Crystal; Space group; System; Functional; Remark; Result
hexagonal As15 Co14 Cr2 Sr7; P6_3mc; -; ML-PBEsol; -; elastic shear modulus 56 GPa
Pd5IrW3; P63/mcm; (0001) surface; ML-r²SCAN; -; specific surface energy 1.98 J/m2
a-Se-Ge-Ga (32 at.% Ge and 14 at.% Ga, balance Se); -; -; ML-r2SCAN+D3; a learned potential made the glass; formation energy per atom (ΔE_f) -0.28 eV/atom
LiInCl4; C2/m; -; ML-r2SCAN+rVV10; -; hole effective mass m_p* 2.60 m₀
double perovskite strontium magnesium tungstate(321) slab; I4/m; -; ML-r²SCAN; -; E_vac − E_VBM 5.26 eV
NiRuGaAl; Pmmm; -; ML-r²SCAN; -; elastic shear modulus 106 GPa
tetragonal Be1 Ge2 N4 Zn1; I-4; aluminum replacing beryllium (Al_Be); ML-HSE06; further charges may be stable; (+1/0) level relative to the valence band maximum 3.81 eV
orthorhombic Ca1 F6 Zn2; Pnma; -; ML-HSE06; -; predicted band gap 6.94 eV
monolayer GaS on Bi(01-12); -; -; ML-r2SCAN+rVV10 with HSE06 band edges; this method failed a lab check; barrier height Φ_Bn 0.62 eV
In0.4375Al0.1875Ga0.375As0.5Sb0.5–InAs heterointerface, pseudomorphic on InAs(110); -; -; ML-HSE06 + spin-orbit coupling; this method failed a lab check; conduction band offset E_c(second layer) − E_c(first layer) -0.56 eV
amorphous Pb57Ga43 oxide; -; -; ML-r2SCAN with HSE06's shift; "a learned potential made the glass; this method failed a lab check"; predicted Tauc optical gap 2.94 eV
orthorhombic Al2 B4 W1; Immm; neutral missing boron atom (v_B), μ_B at the B-rich limit; ML-r²SCAN; -; formation energy E_f -0.07 eV
rhombohedral Al2 O4 Sn1; R-3; -; ML-r²SCAN; -; elastic shear modulus 28.0 GPa
Si–In0.125Al0.0625Ga0.8125As0.375P0.625 heterointerface, pseudomorphic on Al0.6875Ga0.3125P(001); -; -; ML-HSE06 + spin-orbit coupling; this method failed a lab check; conduction band offset E_c(second layer) − E_c(first layer) 0.57 eV
Zn2Sn2As3P; C2; -; ML-r²SCAN; -; Tr(κ_L)/3 of the isotopically pure material at room temperature (BTE, r2SCAN functional) 18.9 W/(m·K)
trigonal Cu2 P4 Sr3 Zn2; P-3m1; -; ML-r²SCAN; without LO-TO splitting; highest Γ-point phonon frequency 298 cm^-1
Cu3TaTe4 (110) (P-43m)/SrAl4O7 (110) (C2/c) stack; -; -; ML-r2SCAN+rVV10 with HSE06 band edges; -; valence band offset E_v(film) − E_v(substrate) 2.68 eV
BiCuSn2S6; P2/c; -; ML-r²SCAN; -; hole effective mass m_p* 1.11 m₀
orthorhombic As1 Ba1 Rb1; Pnma; -; ML-r2SCAN+rVV10; -; hole effective mass m_p* 1.49 m₀
monolayer PbI2 on Cu(100); -; -; ML-r2SCAN+rVV10 with HSE06 band edges; this method failed a lab check; barrier height Φ_Bn -0.16 eV
tetragonal Cu1 Hf1 Zr2; P4/mmm; -; ML-r²SCAN; -; formation enthalpy -0.05 eV/atom
In0.4375Al0.5625As0.625Sb0.375–In0.125Al0.875As0.3125Sb0.6875 heterointerface, pseudomorphic on InP(001); -; -; ML-HSE06 + spin-orbit coupling; this method failed a lab check; conduction band offset E_c(second layer) − E_c(first layer) 0.15 eV
tetragonal Al5 Co1 Sm1; P4/mmm; -; ML-r²SCAN; -; elastic shear modulus 79 GPa
La8Tb15Tl15Sn4Pt; P-6m2; -; ML-r²SCAN; -; bulk modulus B_0 60 GPa